Machine-learning estimates, not calculations

SnO$_2$(101) (P4$_2$/mnm) on top of CaGa$_4$O$_7$(100) (C2/c); ML-estimated r2SCAN+rVV10; interface separation energy 2.2 J m-2
film of CuAu(101) on Nb$_2$C(01$\bar{1}$2); ML-estimated r2SCAN+rVV10 (remark: this method has passed no lab check, and failed one on pairs that react); work of interfacial separation per unit area 3.1 J m-2
P63/mmc Co(10-10) on Pnma BaCO3(001); ML-estimated r2SCAN+rVV10 (remark: this method failed a lab check: work of separation); interface separation energy 0.5 J m-2
Cu$_3$PSe$_4$(110) (Pmn2$_1$) on top of AlN(10$\bar{1}$0) (P6$_3$mc); ML-estimated r2SCAN+rVV10; interface separation energy 0.9 J m-2
Pt$_2$Ge$_3$(100) (Pnma) on top of ZnGeN$_2$(100) (Pna2$_1$); ML-estimated r2SCAN+rVV10 (remark: this method failed a lab check: work of separation); interface separation energy 2.1 J m-2
SrMg(111) (Pm$\bar{3}$m) on top of Na(100) (Im$\bar{3}$m); ML-estimated r2SCAN+rVV10; interface separation energy 0.7 J m-2
AgCuS(001) (Cmcm) on top of La$_3$TaO$_7$(110) (Cmcm); ML-estimated r2SCAN+rVV10; interface separation energy 1.2 J m-2
Be(0001) on O-ended PtCoO2(0001) (delafossite structure); ML-estimated r2SCAN+rVV10 (remark: this method has passed no lab check, and failed one on pairs that react); work of interfacial separation per unit area 3.9 J m-2